Output of a DFT surrogate for materials that may not exist (not first-principles results):

Q: What does ML-DFT (r2SCAN) give for Sr3Tb6Hf2As4O26 (Pmn21)?
A: The electronic dielectric constant is 3.87.

Q: What does ML-hybrid DFT (HSE06) give for C4H6BCrF5N2 (C2/c)?
A: The electronic dielectric constant is 2.33.

Q: What does ML-hybrid DFT (HSE06) give for Ba6SrCaLaP4Au (F-43m)?
A: The electronic dielectric constant is 11.3.

Task: estimate the ML-hybrid DFT (HSE06) result for C4H6SmFS6 (C2/m).
Answer: electronic dielectric constant 3.59

Q: What does ML-hybrid DFT (HSE06) give for RbZnTa3O9 (R32)?
A: The electronic dielectric constant is 4.20.

Task: estimate the ML-hybrid DFT (HSE06) result for FeIn2CaF6 (I4/mmm).
Answer: electronic dielectric constant 3.15

Task: estimate the ML-hybrid DFT (HSE06) result for B10H27C23S3N3 (C2/m).
Answer: electronic dielectric constant 3.27

Q: What does ML-DFT (r2SCAN) give for SnPaO4 (Cm)?
A: The electronic dielectric constant is 5.43.

Q: What does ML-DFT (r2SCAN) give for Tl3VAs2O12 (Cmcm)?
A: The ε_elec from r2SCAN is 5.48.

Task: estimate the ML-r2SCAN and r2SCAN+rVV10 result for AgAlGeO4 (P21/c).
Answer: electronic dielectric constant 3.14

Task: estimate the ML-DFT (r2SCAN) result for Sr3AsP (P-1).
Answer: ε_elec from r2SCAN 6.94

Q: What does ML-hybrid DFT (HSE06) give for Ho3GaO6 (R-3)?
A: The electronic dielectric constant is 3.66.

Task: estimate the ML-r2SCAN and HSE06 result for Ca7CuZn8O16 (P1).
Answer: electronic dielectric constant 3.63

Q: What does ML-r2SCANh give for Li2SnBaS4 (P-4m2)?
A: The electronic dielectric constant is 4.43.

Q: What does ML-hybrid DFT (HSE06) give for Nd2O2(O2) (C2/m)?
A: The electronic dielectric constant is 3.81.

Task: estimate the ML-hybrid DFT (HSE06) result for SrBaCr(PO4)2 (P-1).
Answer: electronic dielectric constant 2.83